Estimates for ideal, clean interfaces

* marcasite-type NiSb2 (010) on top of cubic ScS (100): surrogate r²SCAN+rVV10 work of separation 1 J/m²